Estimates, from a fitted model

# ML-estimated forbidden gap [eV]; ML-estimated thermal conductivity [W/(cm K)]; ML-estimated enthalpy of formation [eV per atom]; ML-estimated melting point [K]
La3InGe0.5O0.05S6.95 | 2.56 0.0093 -1.86 1600
ordered Al0.75Ga0.25Sb | 1.33 0.161 -0.25 1100
FeRhS3 | 0.37 0.062 -0.56 1300
CdBiTe3 | 0.46 0.0061 -0.26 870
Ho4GaAsO9 | 4.33 0.0169 -3.23 1900
HoAl3Ga4O12 | 5.80 0.0450 -2.93 1900
CdTeBr | 2.17 0.0063 -0.62 780
AsCdS3 | 2.38 0.0114 -0.37 880
Li2Y2GeO6 | 5.75 0.0315 -3.00 1700
Sn0.8Ge0.2B4S7 | 2.73 0.0264 -0.50 1000
Tl0.98La0.02Cl3 | 3.14 0.0070 -0.84 460
K2SeO3 | 4.97 0.0144 -1.67 940
MgB4Se7 | 2.84 0.0482 -0.46 1000
LaNi0.45Fe0.03Co0.02Ti0.5O3 | 1.88 0.0271 -3.21 2200
Cmc21 Cu2AlPO6 | 3.37 0.0358 -2.11 1400
GeSb0.2Bi1.8Te4 | 0.24 0.0070 -0.21 820
Tb3AsS5Br2 | 2.33 0.0096 -1.77 1300
LiCdAsS4 | 2.69 0.0178 -0.62 900
Tl2S3 | 1.67 0.0074 -0.24 660
KB5Pb0.75Ba0.25O9 | 3.17 0.0241 -2.52 1100
CsIn0.6Ga0.4S2 | 3.43 0.0099 -1.22 1200
Mg0.5SiDy3Te3.5S3.5 | 1.58 0.0073 -1.52 1400
Sr3Mn2S7 | 1.56 0.0132 -1.55 1300
Li2.4Ag0.6BO3 | 3.94 0.0199 -2.16 1100